We used a machine-learned model to estimate what the named method would give for every value below; these are not calculations or measurements. Some random noise has been added.

For the LaGe/Si(110) heterointerface hosting the ruthenium interstitial (remark: an idealized interface), ML-estimated r²SCAN gives the segregation energy (dopant energy at the best interface site minus that inside the semiconductor) as about -3.1 eV.
With the ML-estimated r²SCAN functional, the segregation energy for a single boron interstitial at the HfRu/Si(001) interface (remark: an idealized interface) works out to about -2.9 eV.
If ML-estimated r²SCAN is used for the NbAu2/Si(001) interface with one zinc atom in place of a host Si atom (remark: an idealized interface), the resulting interfacial segregation energy (energy at the preferred interface site, taking the semiconductor interior as zero) is -1.4 eV.
The value we adopt for the ML-estimated r²SCAN segregation energy per dopant atom of an interstitial hafnium atom at the interface between Sn (white tin) and Ge(001) (remark: an idealized interface) is about -2.4 eV.
The ML-estimated r²SCAN value of the best-site segregation energy (interface minus semiconductor interior) for the Sr (fcc)/Si(001) heterointerface hosting one sulfur atom in an interstitial position (remark: an idealized interface) is -5.9 eV.
Modelling the N_Ge substitutional defect sitting between the RhGe film and the Ge(001) surface (remark: an idealized interface) with ML-estimated r²SCAN, one finds that the segregation energy is -1.22 eV.
Checked the ML-estimated r²SCAN bulk-to-interface transfer energy (dopant energy at the best interface site minus that in the semiconductor) for a single phosphorus atom replacing Ge at the boundary between Ge(111) and a film of TiCu2Al (remark: an idealized interface) and got -1.61 eV.
Using ML-estimated r²SCAN, we find that the interfacial dopant segregation energy for RuO2 (rutile type) on Ge(001) with one vanadium atom in an interstitial position at the interface (remark: an idealized interface) is -6.11 eV.
In this work, the interfacial segregation energy for gallium on a host lattice site at the plane of contact between ScAg and Si(110) (remark: an idealized interface) at the ML-estimated r²SCAN level is -1.2 eV.
Evaluating the segregation energy (final minus initial energy as the dopant leaves the semiconductor interior for the best interface site) for interstitial manganese in the interfacial region of Sc (hcp)/Ge(001) (remark: an idealized interface) with ML-estimated r²SCAN gives -2.01 eV.
Within the ML-estimated r²SCAN approximation, the interfacial segregation energy (energy at the preferred interface site, taking the semiconductor interior as zero) for Nb on SiGe(001) with the iron interstitial at the interface (remark: an idealized interface) takes the value -2.41 eV.
For the best-site segregation energy (interface minus semiconductor interior) for the F_i defect at the interface of Cd on SiGe(110) (remark: an idealized interface), the ML-estimated r²SCAN value is -1.0 eV.
Checked the ML-estimated r²SCAN interfacial segregation energy for one beryllium atom in place of a host Si atom at the junction of TiSi and SiGe(110) (remark: an idealized interface) and got -1.20 eV.
With ML-estimated r²SCAN, the interfacial segregation energy for the indium-on-Ge substitution at the Ni3Si/Ge(111) interface (remark: an idealized interface) is about -0.8 eV.
Question: For the palladium interstitial at an interface site in the Mo3Si (A15)/Ge(111) stack (remark: an idealized interface), what is the bulk-to-interface segregation energy in ML-estimated r²SCAN? Answer: about -2.2 eV.
For the segregation energy (energy change on moving the dopant from inside the semiconductor to its most stable interface site) for the boron interstitial located at the Si(110)/Sb boundary (remark: an idealized interface), the ML-estimated r²SCAN value is -2.5 eV.
Density functional theory with ML-estimated r²SCAN puts the segregation energy per dopant atom for a single gold interstitial at the Si(111) face beneath a layer of Au3Zn (remark: an idealized interface) at -2.7 eV.
Turning to sulfur substituting for Si at the CaSi/Si(110) interface (remark: an idealized interface), the ML-estimated r²SCAN minimum segregation energy (interface minus semiconductor interior, at the most favourable site) amounts to -2.6 eV.
